# A fitted model's guesses for known or invented materials

ML-r²SCAN run on GaO(OH) [Pnma] finished: ωLO,max = 3212 1/cm
ML-r²SCAN run on K2Rb3U5V6N9O55 [P-1] finished: ωLO,max = 1454 1/cm
ML-r2SCAN+U and HSE06 run on Y4Ti2BeCuO12 [R-3] finished: ωLO,max = 866 1/cm
ML-r²SCAN run on CsPr2PoF5 [I4/mcm] finished: ωLO,max = 416 1/cm